Estimated by a model fitted to DFT

Task: estimate the ML-estimated r²SCAN+rVV10 result for rhombohedral La4Ti3O12(10-14) on a cubic AgCl(100) substrate.
Answer: work of separation per unit area 0.8 J m-2

Q: What does ML-estimated r²SCAN+rVV10 give for cubic BaMoO3(100) on a β-PbF2(110) substrate (remark: this method failed a lab check: work of separation)?
A: The work of separation per unit area is 1.3 J m-2.

Q: What does ML-estimated r²SCAN+rVV10 give for P63/mmc Zr2InN(0001) on I41md NbP(001)?
A: The work of separation per unit area is 4.11 J m-2.

Q: What does ML-estimated r²SCAN+rVV10 give for cubic Fe(110) on a monoclinic ZrS3(001) substrate (remark: this method failed a lab check: work of separation)?
A: The work of separation per unit area is 2.34 J m-2.

Q: What does ML-estimated r²SCAN+rVV10 give for Pd(001) on top of WSi2(001) (remark: this method has passed no lab check, and failed one on pairs that react)?
A: The interface separation energy is 4.84 J m-2.

Task: estimate the ML-estimated r²SCAN+rVV10 result for Pnma NiGe(001) on Pnma Cr3C(001).
Answer: work of separation per unit area 4.74 J m-2

Q: What does ML-estimated r²SCAN+rVV10 give for fcc Al(111) on a TiSi2(010) (Cmcm) substrate?
A: The work of separation per unit area is 2.93 J m-2.

Task: estimate the ML-estimated r²SCAN+rVV10 result for orthorhombic Ni2Ge(100) on an AlB2-type YSi2(10-11) substrate.
Answer: work of separation per unit area 2.42 J m-2

Q: What does ML-estimated r²SCAN+rVV10 give for hexagonal Nb3S4(10-10) on a C40 TaGe2(10-10) substrate?
A: The work of separation per unit area is 2.34 J m-2.

Q: What does ML-estimated r²SCAN+rVV10 give for B2 TiRe(111) on a bcc Nb(100) substrate?
A: The work of separation per unit area is 5.59 J m-2.

Task: estimate the ML-estimated r²SCAN+rVV10 result for monoclinic HgCdO2(100) on a fluorite CaF2(110) substrate.
Answer: work of separation per unit area 0.54 J m-2

Task: estimate the ML-estimated r²SCAN+rVV10 result for bcc Mo(100) on a C-type Pr2O3(110) substrate (remark: this method failed a lab check: work of separation).
Answer: work of separation per unit area 1.94 J m-2

Task: estimate the ML-estimated r²SCAN+rVV10 result for cubic Fe(110) on a cubic YP(100) substrate.
Answer: work of separation per unit area 2.37 J m-2

Q: What does ML-estimated r²SCAN+rVV10 give for trigonal Co2AlSi2(0001) on a cubic ZrN(100) substrate?
A: The work of separation per unit area is 2.45 J m-2.

Q: What does ML-estimated r²SCAN+rVV10 give for Fm-3m Rh(111) on Pnma SrCaSi(001) (remark: this method failed a lab check: work of separation)?
A: The work of separation per unit area is 2.93 J m-2.

Q: What does ML-estimated r²SCAN+rVV10 give for orthorhombic ScGe(010) on a hexagonal CaP(10-10) substrate (remark: this method failed a lab check: work of separation)?
A: The work of separation per unit area is 1.34 J m-2.

Task: estimate the ML-estimated r²SCAN+rVV10 result for fcc Pt(111) on a cubic TbHg(100) substrate.
Answer: work of separation per unit area 4.85 J m-2

Task: estimate the ML-estimated r²SCAN+rVV10 result for Pm-3m TbMg(100) on P63mc MgTe(11-20) (remark: this method failed a lab check: work of separation).
Answer: work of separation per unit area 1.44 J m-2

Task: estimate the ML-estimated r²SCAN+rVV10 result for TaN(11-20) (P-62m) on a CsCl-type YbIn(111) substrate.
Answer: work of separation per unit area 2.08 J m-2

Task: estimate the ML-estimated r²SCAN+rVV10 result for hexagonal AuSn(0001) on a cubic FeNi3(111) substrate.
Answer: work of separation per unit area 2.76 J m-2

Task: estimate the ML-estimated r²SCAN+rVV10 result for Pt3Sn(111) on MoO3(100) (molybdite structure) (remark: this method failed a lab check: a work of adhesion's change between two substrates).
Answer: interface separation energy 0.72 J m-2

Q: What does ML-estimated r²SCAN+rVV10 give for fcc Au(110) on an orthorhombic VB(111) substrate?
A: The work of separation per unit area is 2.84 J m-2.

Task: estimate the ML-estimated r²SCAN+rVV10 result for tetragonal PdHg(110) on a cubic ScS(100) substrate.
Answer: work of separation per unit area 1.34 J m-2

Task: estimate the ML-estimated r²SCAN+rVV10 result for β′-TaRu(110) on an orthorhombic Ag2GeS3(110) substrate (remark: this method failed a lab check: work of separation).
Answer: work of separation per unit area 3.1 J m-2

Q: What does ML-estimated r²SCAN+rVV10 give for hcp Os(10-11) on a tetragonal Hf5Te4(100) substrate?
A: The work of separation per unit area is 2.81 J m-2.

Task: estimate the ML-estimated r²SCAN+rVV10 result for fcc Au(111) on a cubic Fe3O4(111) substrate.
Answer: work of separation per unit area 2.4 J m-2

Task: estimate the ML-estimated r²SCAN+rVV10 result for Ru(0001) on top of AlN(10−10) (remark: this method failed its lab check).
Answer: interface separation energy 2.7 J m-2

Q: What does ML-estimated r²SCAN+rVV10 give for Pnnm Zr2Se(010) on R-3m YOF(0001) (remark: this method failed a lab check: work of separation)?
A: The work of separation per unit area is 0.93 J m-2.

Task: estimate the ML-estimated r²SCAN+rVV10 result for hexagonal Ru(0001) on a hexagonal TaS2(0001) substrate.
Answer: work of separation per unit area 2.35 J m-2

Task: estimate the ML-estimated r²SCAN+rVV10 result for Im-3m W(111) on P63/mmc Ti3AlC2(0001).
Answer: work of separation per unit area 4.22 J m-2

Q: What does ML-estimated r²SCAN+rVV10 give for cubic Ca(100) on a CsCl-type NdCd(110) substrate?
A: The work of separation per unit area is 1.27 J m-2.

Task: estimate the ML-estimated r²SCAN+rVV10 result for Fm-3m NdN(100) on R-3m Cs2O(0001).
Answer: work of separation per unit area 0.29 J m-2